Estimated by a model fitted to DFT

GaN, hydrogen in an interstitial position adjacent to gallium-site tungsten by ML-predicted HSE06 -> binding energy Eb for W_Ga²⁺ + H_i⁺ → (W_Ga–H_i)³⁺ (positive if bound) -0.72 eV